SrOs3RhB4 (space group Pc); ML-r²SCAN; ε2 at 3 eV excluding the intraband (Drude) term 15.4
AlAuTi2 (space group P4/mmm); ML-r²SCAN; ε2 at 3 eV excluding the intraband (Drude) term 12.4
La10As4Ir4Pd2Rh (space group P-4m2); ML-r²SCAN; ε2 at 3 eV excluding the intraband (Drude) term 15.3
La8Mg16Ge3IrPt3Rh (space group C2/m); ML-r²SCAN; ε2 at 3 eV excluding the intraband (Drude) term 11.0
Cr2NiAg2Se6 (space group C2/m); ML-r²SCAN; ε2 at 3 eV excluding the intraband (Drude) term 9.3
Hf6ZnGa (space group P42/nnm); ML-r²SCAN; ε2 at 3 eV excluding the intraband (Drude) term 13.8
AgFeMg3 (space group C2/m); ML-r²SCAN; ε2 at 3 eV excluding the intraband (Drude) term 9.6
Ga8Ru3Tb3 (space group Immm); ML-r²SCAN; ε2 at 3 eV excluding the intraband (Drude) term 14.6
GaZn2Sc4 (space group R-3m); ML-r²SCAN; ε2 at 3 eV excluding the intraband (Drude) term 12.0
BiGa3Au4La2 (space group P-4m2); ML-r²SCAN; ε2 at 3 eV excluding the intraband (Drude) term 11.1
SrLi2TiRu (space group P4/mmm); ML-r²SCAN; ε2 at 3 eV excluding the intraband (Drude) term 10.5
Ni2Ti (space group Pnma); ML-r²SCAN; ε2 at 3 eV excluding the intraband (Drude) term 27.1
Rh3Ni2Sr (space group P4/mmm); ML-r²SCAN; ε2 at 3 eV excluding the intraband (Drude) term 11.2
Al4Zn3AuBa2 (space group P-4m2); ML-r²SCAN; ε2 at 3 eV excluding the intraband (Drude) term 12.2
Hf6GaAl (space group P4/mmm); ML-r²SCAN; ε2 at 3 eV excluding the intraband (Drude) term 15.3
RuPd3FeZn9Sc12 (space group R3); ML-r²SCAN; ε2 at 3 eV excluding the intraband (Drude) term 11.7
Zn11GaSbAu14 (space group P3); ML-r²SCAN; ε2 at 3 eV excluding the intraband (Drude) term 9.2
Ir2N (space group P4/mmm); ML-r²SCAN; ε2 at 3 eV excluding the intraband (Drude) term 15.3
Ag2Pd3Sr (space group P6/mmm); ML-r²SCAN; ε2 at 3 eV excluding the intraband (Drude) term 9.7
Au9Sn12Ag3Tc4Nb6Ba6 (space group Amm2); ML-r²SCAN+rVV10; ε2 at 3 eV excluding the intraband (Drude) term 14.8
ScAl3Cu3Ni4Au2 (space group P-3m1); ML-r²SCAN; ε2 at 3 eV excluding the intraband (Drude) term 10.9
Ti2Mg3Ca (space group P2/m); ML-r²SCAN; ε2 at 3 eV excluding the intraband (Drude) term 9.4
RhMgY2 (space group P4/mmm); ML-r²SCAN; ε2 at 3 eV excluding the intraband (Drude) term 9.4
Lu2N (space group R-3m); ML-r²SCAN; ε2 at 3 eV excluding the intraband (Drude) term 5.58
PtIr2Ca2 (space group Immm); ML-r²SCAN; ε2 at 3 eV excluding the intraband (Drude) term 11.3
Ga3Zn4PtSn2 (space group P-4m2); ML-r²SCAN; ε2 at 3 eV excluding the intraband (Drude) term 14.3
GaNbCuTi (space group Pmmm); ML-r²SCAN; ε2 at 3 eV excluding the intraband (Drude) term 15.0
Au10Fe6Ga45Al9 (space group Immm); ML-r²SCAN; ε2 at 3 eV excluding the intraband (Drude) term 21.6
Ti4Ga9Cu8Si9Mo2 (space group R3m); ML-r²SCAN; ε2 at 3 eV excluding the intraband (Drude) term 21.0
InGd2Ge2 (space group P4/mbm); ML-r²SCAN; ε2 at 3 eV excluding the intraband (Drude) term 17.7
Cu2MgScSi2 (space group P-3m1); ML-r²SCAN; ε2 at 3 eV excluding the intraband (Drude) term 14.1
Zn5Ir6Si (space group Immm); ML-r²SCAN; ε2 at 3 eV excluding the intraband (Drude) term 12.4